Estimated by a model fitted to DFT

- monoclinic HfO2 (P21/c), K on Hf's site next to Ti on Hf's site: ML-HSE (remark: shallow levels aren't counted) charge-state transition level (-/3-) referenced to the VBM 1.93 eV
- bulk 2H-WS2, diffusion of interstitial lanthanum, triply positive: ML-estimated r²SCAN migration barrier 1.46 eV
- 4H-SiC, S(C)–Na(i) complex: surrogate HSE (remark: shallow levels aren't counted) charge-state transition level (2+/+) referenced to the VBM 2.06 eV
- zircon-type ZrSiO4, Ga(Si)–C(i) complex: ML-estimated HSE association energy (> 0 is attractive) for neutral pair from neutral constituents 3.59 eV
- β-Ga2O3 (C2/m), Cl(O)–Cu(Ga) complex: surrogate HSE association energy (> 0 is attractive) for neutral pair from neutral constituents 3.65 eV
- 2H-AlN, Cr(i)–O(i) complex: ML-HSE (remark: shallow levels aren't counted) charge-state transition level (2+/+) referenced to the VBM 1.66 eV
- C (Fd-3m), interstitial Cl next to interstitial H: surrogate HSE association energy (> 0 is attractive) for (Cl(i)-H(i))^{×} from Cl(i)^{×} + H(i)^{×} 2.97 eV
- cubic BAs (F-43m), Al on B's site next to As on B's site: ML-HSE association energy (> 0 is attractive) for neutral pair from neutral constituents 0.09 eV
- zinc-blende AlAs (F-43m), P on As's site next to interstitial Li: ML-estimated HSE association energy (> 0 is attractive) for (P(As)-Li(i))^{•} from P(As)^{×} + Li(i)^{•} -0.02 eV
- tetragonal ZrO2, diffusion of interstitial magnesium, doubly positive: ML-HSE migration barrier 2.01 eV
- bixbyite In2O3, Mo(In)–Si(In) complex: estimated HSE (remark: shallow levels aren't counted) charge-state transition level (4+/3+) referenced to the VBM 1.52 eV
- zinc-blende CdTe, Al(Cd)–Cl(i) complex: estimated HSE association energy (> 0 is attractive) for (Al(Cd)-Cl(i))^{×} from Al(Cd)^{•} + Cl(i)′ 0.56 eV
- alpha-GaN, V(N)–V(N) complex: ML-HSE association energy (> 0 is attractive) for (V(N)-V(N))^{••} from V(N)^{•} + V(N)^{•} -0.23 eV
- zinc-blende InP, C(P)–C(i) complex: ML-estimated HSE (remark: shallow levels aren't counted) charge-state transition level (+/-) referenced to the VBM 1.13 eV
- rutile TiO2 (P4_2/mnm), Zn(Ti)–Mn(i) complex: estimated HSE association energy (> 0 is attractive) for neutral pair from neutral constituents 4.63 eV
- alpha-quartz SiO2 (P3_221), As(O)–Na(i) complex: ML-predicted HSE association energy (> 0 is attractive) for Fermi level at the conduction band minimum 0.61 eV
- GaAs (F-43m), Zr migration by the interstitial mechanism, zinc-blende, charge +4: ML-r²SCAN migration barrier 2.05 eV
- rhombohedral perovskite LaAlO3, Cl(O)–Ni(La) complex: ML-predicted HSE association energy (> 0 is attractive) for (Cl(O)-Ni(La))^{×} from Cl(O)^{•} + Ni(La)′ 1.02 eV
- theta-Al2O3, C(Al)–Mn(i) complex: ML-estimated HSE association energy (> 0 is attractive) for (C(Al)-Mn(i))^{•••} from C(Al)^{•} + Mn(i)^{••} 0.28 eV
- 2H-MoS2, Sr(Mo)–V(Mo) complex: ML-predicted HSE association energy (> 0 is attractive) for (Sr(Mo)-V(Mo))^{×} from Sr(Mo)^{×} + V(Mo)^{×} 2.71 eV
- zinc-blende GaSb (F-43m), Mo(Ga)–V(Ga) complex: ML-HSE association energy (> 0 is attractive) for (Mo(Ga)-V(Ga))′′ from Mo(Ga)^{×} + V(Ga)′′ 0.61 eV
- hexagonal La2O3 (P-3m1), Ga on La's site next to Sr on La's site: estimated HSE association energy (> 0 is attractive) for (Ga(La)-Sr(La))′ from Ga(La)^{×} + Sr(La)′ 0.15 eV
- diamond-cubic Ge (Fd-3m), Zn(Ge)–Zn(Ge) complex: ML-estimated HSE association energy (> 0 is attractive) for (Zn(Ge)-Zn(Ge))′′ from Zn(Ge)′′ + Zn(Ge)′′ + 2 h⁺ -0.26 eV
- wurtzite ZnO (P6_3mc), Ca(Zn)–F(O) complex: ML-estimated HSE association energy (> 0 is attractive) for neutral pair from neutral constituents 0.21 eV
- diamond cubic Si, complex formed by an oxygen interstitial defect and a vanadium interstitial defect: estimated HSE (remark: shallow levels aren't counted) charge-state transition level (+/0) under the CBM 0.04 eV
- β-Si3N4, diffusion of interstitial rhenium, doubly positive: ML-estimated r²SCAN migration barrier 0.7 eV
- zinc-blende ZnS (F-43m), Si on S's site next to interstitial H: estimated HSE association energy (> 0 is attractive) for neutral pair from neutral constituents 2.68 eV
- zinc-blende SiGe, C(Si)–Pd(Ge) complex, an ordered alloy: ML-predicted HSE association energy (> 0 is attractive) for neutral pair from neutral constituents 0.46 eV
- BN (F-43m), Re on B's site next to a vacancy of N: surrogate HSE (remark: shallow levels aren't counted) charge-state transition level (0/-) referenced to the VBM 4.45 eV
- HfZrO4 (Pc), K on Zr's site next to Ta on Hf's site, an ordered alloy: estimated HSE association energy (> 0 is attractive) for (K(Zr)-Ta(Hf))′′′′ from K(Zr)′′′ + Ta(Hf)′ -0.08 eV
- tetragonal GeO2, Li(Ge)–N(i) complex: ML-HSE (remark: shallow levels aren't counted) charge-state transition level (2+/+) referenced to the VBM 0.67 eV
- fluorite-type CaF2, diffusion of interstitial molybdenum, singly positive: ML-estimated r²SCAN migration barrier 1.95 eV